These calculated values have been blurred a little, so none is exact.

The table lists the approximate HSE06 (VASP, on a learned potential's structure, coarse mesh) average segregation energy per defect for a (10-11) grain boundary in Ru with O for its tight atom as -1.21 eV.
Density functional theory with approximate r2SCAN (Ansatz, on a learned potential's structure, grain ang: 15, mesh ang: 56) puts the average segregation energy per defect for a Σ5(210) grain boundary in Cu with C in hole 1 at about -0.58 eV.
Within approximate DFT (r2SCAN), the average segregation energy per defect for a Σ11(332) grain boundary in Cu with S for its roomy atom comes to -0.41 eV.
[approximate r2SCAN (Ansatz, on a learned potential's structure, mesh ang: 45)] The average segregation energy per defect for a Σ17(530) grain boundary in Mo, second form, with its roomy atom taken out and its tight atom taken out is about -3.4 eV.
In the approximate r2SCAN (VASP, on a learned potential's structure, cutoff ev: 450, mesh ang: 32, semicore: True) description of a Σ13(510) GB in molybdenum with a substitutional oxygen solute at the expanded site, the average segregation energy per defect is -1.06 eV.
Note that the approximate r2SCAN (VASP, on a learned potential's structure, cutoff ev: 450, mesh ang: 32, semicore: True) average segregation energy per defect for the S-doped Mo Σ3(111) grain boundary (interstitial sites 1 and 3 both occupied) is -2.0 eV.
The approximate HSE06 (Ansatz, on a learned potential's structure, mesh ang: 24) value of the average segregation energy per defect for a Σ11(113) GB in copper with a monovacancy at the compressed site in a 2-fold simulation cell is about 0.22 eV.
For a Σ11(113) grain boundary in Cu with C in hole 1, in a 2-fold cell, the approximate r2SCAN (Ansatz, on a learned potential's structure, coarse mesh) average segregation energy per defect is -1.17 eV.
Next is Mo Σ5(310) GB + 2 C_i (sites 1, 2) in a ×2 cell, where approximate LDA (Quantum ESPRESSO, on a learned potential's structure, mesh ang: 32) puts the average segregation energy per defect at about -2.28 eV.
